Machine-learning estimates, not calculations

## Hf0.5Zr0.5O2 in hafnia's polar orthorhombic form, with Hf and Zr in alternate (001) planes, C occupying one Zr site with one Cd atom in place of a host Zr atom as its nearest neighbour
ML-predicted HSE06 results
binding energy with the Fermi level at mid-gap: 0.65 eV

## 4H-SiC, B_Si-Se_Si complex
ML-predicted HSE06 results
neutral complex dissociation energy: 2.56 eV

## zircon, ZrSiO4, Y occupying one Zr site immediately neighbouring an extra Ni atom between lattice sites
ML-estimated HSE06 results
binding energy of the complex formed via Y_Zr(-1) + Ni_i(+2) → Y_Zr–Ni_i(+1): 1.01 eV

## ZB GaAs, Te_As-O_i complex
ML-predicted HSE06 results
binding energy for Te_As(+1) + O_i(0) → Te_As–O_i(+1): 0.05 eV

## silicon, nearest-neighbour configuration of N at a site normally held by Si and Ag substituting for Si
estimated HSE06 results
complex binding energy, Ag_Si(0) + N_Si(+1) → Ag_Si–N_Si(+1): 1.61 eV

## wurtzite GaN, 1NN complex of Ga at an interstitial site with the W-on-Ga substitution
ML-HSE06 results
energy gain upon W_Ga(+2) + Ga_i(+3) → W_Ga–Ga_i(+5): -2.12 eV

## monoclinic HfO2, nearest-neighbor pair of a Li atom at an interstitial site and a Re atom occupying a Hf site
ML-estimated HSE06 results
fixed-charge binding energy (q = +1): 0.18 eV

## β-Ga2O3, substitutional germanium on the gallium sublattice paired with a C_i interstitial
ML-estimated HSE06 results
binding energy (positive if they attract) (Ge_Ga(+1) + C_i(+2) → Ge_Ga–C_i(+3)): -0.69 eV

## alpha-quartz SiO2 (space group P3221), Zr occupying one Si site paired with Ag substituting for Si at nearest-neighbour distance
surrogate HSE06 results
binding energy, neutral complex from neutral partners: 0.75 eV

## crystalline InGaZnO4, with Ga and Zn ordered in rows, P_Zn-Zn_O complex
ML-HSE06 results
energy released by the reaction P_Zn(+1) + Zn_O(-2) → P_Zn–Zn_O(-1): 2.75 eV

## molybdenite (MoS2) (space group P63/mmc), complex of Al substituting for Mo and As at a site normally held by S at nearest-neighbour separation
estimated HSE06 results
binding energy at E_F = mid-gap: -0.08 eV

## orthorhombic Si2N2O, V_Si vacancy beside nitrogen replacing an oxygen atom
ML-HSE06 results
binding energy for N_O(+1) + v_Si(+1) → N_O–v_Si(+2): 3.54 eV

## SiGe, ordered as zinc blende (the real alloy is random), interstitial O with interstitial Cu as its nearest neighbour
surrogate HSE06 results
binding energy with the Fermi level at the valence band's top: 0.33 eV

## h-BN (space group P63/mmc), tin replacing a boron atom paired with a chromium atom at an interstitial site
estimated HSE06 results
pair binding energy at total charge +3: -1.43 eV

## wurtzite AlN, Mg substituting for Al with interstitial Fe as its nearest neighbour
estimated HSE06 results
complex binding energy for total charge +1: 1.54 eV

## α-Al2O3, nearest-neighbour pair of the Mn interstitial and the Al monovacancy
estimated HSE06 results
binding energy (positive if they attract) (between neutral defects): 10.42 eV